According to ML-r2SCAN, amorphous As91Sc9 oxynitride with 17% N (remark: a learned potential made the glass) has a ΔEf of -1.69 eV/atom.

At the ML-r2SCAN+rVV10 level, tetragonal Bi2O2Te(101) covered by monoclinic HgCdO2(11-1) (remark: this method failed a lab check) shows an ideal work of separation of 0.64 J/m².

According to ML-r2SCAN+rVV10, trigonal Te(10-10) covered by rhombohedral MgPSe3(0001), coincidence cell 2 (remark: this method failed a lab check) has an ideal work of separation of 0.23 J/m².

According to ML-r2SCAN, hexagonal PrMgScTe4 [No. 190] (remark: without LO-TO splitting) has a top zone-centre optical mode of 285 cm-1.

At the ML-r2SCAN+rVV10 with HSE06 band edges level, a hexagonal BaAgP(10-12)/hexagonal MoTe2(0001) stack shows a valence band step from MoTe2 to BaAgP of 0.97 eV.

At the ML-r2SCAN with HSE06 band edges level, As on Cr's site in CrF2 [P42/mnm] (remark: further charges may be stable) shows a transition level ε(−/0) measured from the VBM of 2.38 eV.

According to ML-r2SCAN, monoclinic RbSrRuO3 [No. 12] (remark: without LO-TO splitting) has a top zone-centre optical mode of 695 cm-1.

At the ML-HSE06 + spin-orbit coupling level, the MgTe/InAlAs (87.5% In) heterojunction on GaSb(110) (remark: this method failed a lab check) shows a conduction band step from MgTe to In0.875Al0.125As of -1.58 eV.

According to ML-r2SCAN+rVV10, zinc-blende BN(110) covered by body-centered cubic Na(110) (remark: this method failed a lab check) has an ideal work of separation of 0.61 J/m².

At the ML-r2SCAN with HSE06's shift level, amorphous Si59Co35P6 oxide (remark: a learned potential made the glass; this method failed a lab check) shows an estimated Tauc-plot optical bandgap of 4.55 eV.

At the ML-RPBE level, a (01-12) slab of rhombohedral NiMnSe3 [No. 148] shows a vacuum work function of 5.33 eV.

According to ML-r2SCAN+rVV10, Rb2HgCl4 [Pnma] has a formation enthalpy of -1.68 eV/atom.

According to ML-HSE06 + spin-orbit coupling, the GaAsP (68.75% P)/InGaP (50% In) heterojunction on GaAs0.5P0.5(001) (remark: this method failed a lab check) has a conduction band step from GaAs0.3125P0.6875 to In0.5Ga0.5P of -0.06 eV.

According to ML-HSE06, rhombohedral SrTi(BO3)2 [No. 148] has a clamped-ion dielectric permittivity ε(∞) of 3.45.

According to ML-TASK, trigonal GeNb2O6 [No. 162] has an estimated Eg of 1.79 eV.

At the ML-r2SCAN and r2SCAN+rVV10 level, rhombohedral K4ZnAs2 [No. 166] shows a static dielectric constant of 7.6.